ML-r²SCAN gives RaSO3 (R3c) a r2SCAN band gap without spin-orbit coupling of 4.8 eV.
ML-r²SCAN predicts that MoSe3 (P-4) has a r2SCAN band gap without spin-orbit coupling of 0.8 eV.
ML-r²SCAN gives MnCrHfO7 (P-3) a r2SCAN band gap without spin-orbit coupling of 2.5 eV.
ML-r²SCAN predicts that ScCuSeS (P3m1) has a r2SCAN band gap without spin-orbit coupling of 1.0 eV.
ML-r²SCAN predicts that Ba2LaAg5Se6 (C2/m) has a r2SCAN band gap without spin-orbit coupling of 1.5 eV.
ML-r²SCAN gives SO3 (P-1) a r2SCAN band gap without spin-orbit coupling of 6.1 eV.
ML-r²SCAN gives K3Mg2PaS6 (C2/m) a r2SCAN band gap without spin-orbit coupling of 2.4 eV.
ML-r²SCAN gives Ga2GeO5 (Pnnm) a r2SCAN band gap without spin-orbit coupling of 3.4 eV.
ML-r²SCAN predicts that N3H3IO2 (Cmce) has a r2SCAN band gap without spin-orbit coupling of 1.5 eV.
ML-r²SCAN gives H4BSbO6 (C2) a r2SCAN band gap without spin-orbit coupling of 4.4 eV.
ML-r²SCAN predicts that SrAsNbO6 (P-31c) has a r2SCAN band gap without spin-orbit coupling of 3.0 eV.
ML-r²SCAN predicts that CsCdAsSe3 (P21/c) has a r2SCAN band gap without spin-orbit coupling of 2.3 eV.
ML-r²SCAN gives Li4RuSnO6 (C2) a r2SCAN band gap without spin-orbit coupling of 0.5 eV.
ML-r²SCAN predicts that Sr5Nb4O15 (P-3m1) has a r2SCAN band gap without spin-orbit coupling of 3.1 eV.
ML-r²SCAN predicts that Cu2Sn3O8 (C2/m) has a r2SCAN band gap without spin-orbit coupling of 1.1 eV.
ML-r²SCAN gives Sr3CaPa2As6 (C2/m) a r2SCAN band gap without spin-orbit coupling of 1.0 eV.